Formula & Symmetry & System & Theory & Result \\
\hline
GaZn₂Sc₂Hf₈ & Cmmm, #65 & - & ML-DFT-r2SCAN & formation energy per atom -0.15 eV/atom \\
Ba₂LiC₃Br & P4/mbm, #127 & - & ML-DFT-HSE06 & predicted VBM–CBM gap 1.74 eV \\
Cs3AuO & P21/c & neutral Cs vacancy, Cs-rich & ML-r2SCAN+U & defect formation energy 1.72 eV \\
PuInK₂O₆ & Fm3̄m, #225 & - & ML-DFT-HSE06 & predicted VBM–CBM gap 2.86 eV \\